Predictions of a model fitted to DFT (not first-principles results)

Q: What does ML-r2SCAN+rVV10 give for FrCsCaS<sub>3</sub> (space group C2/m, no. 12)?
A: The mean electron effective mass is 0.66 electron masses.

Q: What does ML-DFT-r2SCAN give for v<sub>Si</sub>[0] in Mg<sub>2</sub>Si<sub>5</sub>N<sub>8</sub> (space group Pmn2<sub>1</sub>, no. 31) (Si-rich conditions)?
A: The formation energy is 9.58 eV.

Q: What does ML-DFT-r2SCAN give for Cu<sub>7</sub>Zn<sub>4</sub>Pt (space group P-1, no. 2)?
A: The predicted band gap is 0.00 eV.

Q: What does ML-DD-RSH-CAM give for v<sub>As</sub> in ZnSiAsP (space group I2<sub>1</sub>2<sub>1</sub>2<sub>1</sub>, no. 24) (remark: further charges may be stable)?
A: The transition level above valence band (+1/0) is 0.68 eV.

Task: estimate the ML-DFT-r2SCAN result for Be<sub>2</sub>Ga<sub>3</sub>Cu<sub>2</sub>AgTe<sub>8</sub> (space group I-4, no. 82).
Answer: electronic permittivity by r2SCAN 9.7

Q: What does ML-r2SCAN+rVV10 give for ordered Al<sub>0.875</sub>Ga<sub>0.125</sub>S<sub>4</sub> (space group P2/m, no. 10)?
A: The predicted band gap is 1.79 eV.

Q: What does ML-DFT-r2SCAN give for Y<sub>2</sub>CuGa<sub>3</sub>(20-21) surface (space group P6<sub>3</sub>/mmc, no. 194)?
A: The surface energy is 1.26 J/m².

Task: estimate the ML-DFT-r2SCAN result for glassy 51.5Ta<sub>2</sub>O<sub>5</sub>·42.4SiO<sub>2</sub>·6.1TiO<sub>2</sub> (remark: a learned potential made the glass).
Answer: predicted gap with tail states 3.68 eV

Q: What does ML-r2SCAN+rVV10 give for CoSi<sub>2</sub>(111)/1L MoSSe (S side down)?
A: The unrelaxed work of separation is 0.41 J/m².

Q: What does ML-DFT-r2SCAN give for the (001) surface plane of LaNbO<sub>2</sub>(O<sub>2</sub>) (space group Cm, no. 8)?
A: The surface energy is 0.85 J/m².

Task: estimate the ML-DFT-r2SCAN result for Zr<sub>9</sub>TaSn<sub>2</sub>C<sub>9</sub> (space group C2/m, no. 12).
Answer: plasma frequency 3.20 eV

Task: estimate the ML-r2SCAN+U+rVV10 result for V<sub>2</sub>WO<sub>7</sub> (space group P2<sub>1</sub>/c, no. 14).
Answer: predicted band gap 0.63 eV